# A fitted model's guesses for real and hypothetical materials (not first-principles results)

crystal  space group  system  method  remark  result
GaTaN2  P63/mmc  (11-20) slab, from the bulk band edges  ML-r²SCAN  -  ionization energy 3.99 eV
FrSO2F  P21/m  -  ML-r²SCAN  -  energy of formation -1.88 eV/atom
amorphous Sb8As5Te54Se33  -  -  ML-HSE06  a learned potential made the glass  estimated gap without tail states 1.30 eV
AlGaAg2Bi2Cl8O3  P1  (011) slab, from the bulk band edges  ML-HSE06  -  ionization energy 7.69 eV
LiBa3As4  Cmmm  neutral vacancy on the arsenic sublattice, at the As-rich extreme  ML-r²SCAN  -  defect formation energy 0.87 eV
Ni  Fm-3m  dilute Fe solute  ML-r²SCAN  -  heat of solution from its element -0.20 eV
SrCo4O8  Pmc21  -  ML-r²SCAN+U  -  estimated band gap 1.32 eV
cubic MgO (100)/orthorhombic CaH2 (001) heterointerface  -  -  ML-r²SCAN+rVV10 with HSE06 band edges  -  valence offset (film less substrate) -1.00 eV
ZnP2  Pna21  (001) slab, from the bulk band edges  ML-HSE06  -  ionization energy 5.36 eV
GdTl  P4/mmm  -  ML-r²SCAN  -  bulk modulus 58 GPa
amorphous Zr66Mo34 oxide  -  -  ML-r²SCAN  a learned potential made the glass  static dielectric constant 19.6
Y5Pd2  C2/c  (100) slab  ML-r²SCAN  -  work function 2.89 eV
Ra2ZrSnO6  Fm-3m  -  ML-HSE06  -  electronic permittivity 4.18
BaCu6Au2Te3  P4mm  (103) surface  ML-r²SCAN  -  surface energy 0.42 J/m2
NiSc4Al6O16  C2  -  ML-r²SCAN  -  shear modulus 97 GPa
Rb4YNp3O12  I4/mmm  (211) slab, from the bulk band edges  ML-r²SCAN  -  ionization energy 4.15 eV